Predictions of a model fitted to DFT for possibly hypothetical materials (not calculations):

At the ML-r2SCAN level, Ni₂Pd (C2/m) shows a Debye temperature (Θ_D) of 381 K.